## CaGa₂P₂ (P6₃/mmc)
ML-r2SCAN results
estimated band gap Eg: 0.45 eV